Estimates for ideal, clean interfaces

Calculations on tetragonal Pt3Ge (112) on top of tetragonal titanium trialuminide (112) with ML-r2SCAN+rVV10 yield a work of interfacial separation of 4 J/m². With ML-r2SCAN+rVV10, we obtain for cubic dititanium carbide (111) on top of cubic cesium bromide (110) (remark: this method failed a lab check: work of separation) a work of interfacial separation of 0.71 J/m². With ML-r2SCAN+rVV10, we obtain for lead (001) in contact with calcium stannate (001) (remark: this method failed a lab check: a work of adhesion's change between two substrates) a work of separation (WoS) of 0.68 J/m². Calculations on Pm-3m YMg(110) on R-3c Al2O3(11-23) with ML-r2SCAN+rVV10 (remark: this method failed a lab check: work of separation) yield a work of interfacial separation of 1.94 J/m². Calculations on orthorhombic dinickel silicide (101) on top of body-centered cubic molybdenum (110) with ML-r2SCAN+rVV10 yield a work of interfacial separation of 4.79 J/m². Calculations on hexagonal magnesium diboride (10-11) on top of hexagonal zirconium (10-11) with ML-r2SCAN+rVV10 yield a work of interfacial separation of 3.57 J/m². Calculations on cubic cobalt disilicide (111) on top of β-Co (111) with ML-r2SCAN+rVV10 yield a work of interfacial separation of 4 J/m². With ML-r2SCAN+rVV10, we obtain for hexagonal Nb4AlC3 (0001) on top of monoclinic Nb2Se (001) a work of interfacial separation of 2.55 J/m². With ML-r2SCAN+rVV10, we obtain for rutile-type ruthenium dioxide (100) on top of C49 zirconium disilicide (001) a work of interfacial separation of 3.65 J/m². Calculations on orthorhombic Nb5B6 (010) on top of pyrochlore gadolinium titanate (100) with ML-r2SCAN+rVV10 (remark: this method failed a lab check: work of separation) yield a work of interfacial separation of 1.94 J/m². Calculations on trigonal silicon ditelluride (01-11) on top of tetragonal potassium uranate (001) with ML-r2SCAN+rVV10 (remark: this method failed a lab check: work of separation) yield a work of interfacial separation of 0.19 J/m². With ML-r2SCAN+rVV10, we obtain for hexagonal cadmium sulfide (0001)B on top of rhombohedral indium monoselenide (0001) a work of interfacial separation of 0.38 J/m². With ML-r2SCAN+rVV10, we obtain for I4/mmm In(110) on P-3m1 Pd3P2S8(0001) (remark: this method failed a lab check: work of separation) a work of interfacial separation of 0.19 J/m². Calculations on hexagonal tungsten diselenide (0001) on top of rhombohedral In6WO12 (0001) with ML-r2SCAN+rVV10 yield a work of interfacial separation of 0.39 J/m². Calculations on Fe(110) on Mo-ended Mo2B(001) (CuAl2 structure) with ML-r2SCAN+rVV10 (remark: this method has passed no lab check, and failed one on pairs that react) yield a work of separation (WoS) of 5.01 J/m². Calculations on nickel monoaluminide (110) in contact with tungsten carbide-type tantalum nitride (10−10) with ML-r2SCAN+rVV10 (remark: this method has passed no lab check, and failed one on pairs that react) yield a work of separation (WoS) of 1.82 J/m². Calculations on orthorhombic copper germanide (100) on top of CrB-type tantalum monoboride (010) with ML-r2SCAN+rVV10 yield a work of interfacial separation of 3.91 J/m². With ML-r2SCAN+rVV10, we obtain for P6/mmm ScB2(10-11) on I4/mmm MoSi2(001) a work of interfacial separation of 3.13 J/m². Calculations on Fd-3m C(111) on F-43m InP(100) with ML-r2SCAN+rVV10 yield a work of interfacial separation of 2.57 J/m². Calculations on R3m InSe(0001) on P42/mmc PtS(100) with ML-r2SCAN+rVV10 yield a work of interfacial separation of 0.64 J/m². With ML-r2SCAN+rVV10, we obtain for cubic Laves phase MgCu2 (111) on top of orthorhombic CsCuO (110) (remark: this method failed a lab check: work of separation) a work of interfacial separation of 0.46 J/m². Calculations on cubic ZrRh3 (100) on top of TiAl3-type NbGa3 (101) with ML-r2SCAN+rVV10 yield a work of interfacial separation of 4.2 J/m². Calculations on tetragonal tin monoxide (001) on top of orthorhombic perovskite sodium magnesium fluoride (101) with ML-r2SCAN+rVV10 yield a work of interfacial separation of 0.29 J/m². Calculations on Zr(0001) on MoSi2(101) (molybdenum disilicide structure) with ML-r2SCAN+rVV10 (remark: this method has passed no lab check, and failed one on pairs that react) yield a work of separation (WoS) of 4.16 J/m². With ML-r2SCAN+rVV10, we obtain for body-centered cubic niobium (111) on top of rhombohedral thallium bismuth sulfide (0001) (remark: this method failed a lab check: work of separation) a work of interfacial separation of 2.17 J/m². With ML-r2SCAN+rVV10, we obtain for tetragonal diiron boride (001) on top of cubic Mo3Ge (110) a work of interfacial separation of 4.85 J/m². Calculations on cubic AuZn (100) on top of orthorhombic copper germanium telluride (010) with ML-r2SCAN+rVV10 yield a work of interfacial separation of 1.18 J/m². With ML-r2SCAN+rVV10, we obtain for orthorhombic Ti6Ge5 (110) on top of cementite-type Cr3C (010) a work of interfacial separation of 4.93 J/m². Calculations on titanium disilicide (111) [Fddd] on top of trigonal dititanium oxide (01-11) with ML-r2SCAN+rVV10 yield a work of interfacial separation of 2.8 J/m². Calculations on tetragonal indium bismuthide (001) on top of tetragonal dicobalt boride (110) with ML-r2SCAN+rVV10 yield a work of interfacial separation of 2.71 J/m². With ML-r2SCAN+rVV10, we obtain for fcc copper (111) on top of cubic LaZn (110) a work of interfacial separation of 2.57 J/m². Calculations on rhombohedral SrSn2As2 (0001) on top of CrB-type tantalum monoboride (001) with ML-r2SCAN+rVV10 yield a work of interfacial separation of 1.88 J/m².